KTaMoPt2S7 (C222, #21) was studied in ML-G0W0 with spin-orbit coupling, where its estimated bandgap equals 1.91 eV.

Within ML-HSE06 hybrid DFT, La3ZrTiIn2Se9 (P-3m1, #164) is found to have an estimated bandgap of 0.68 eV.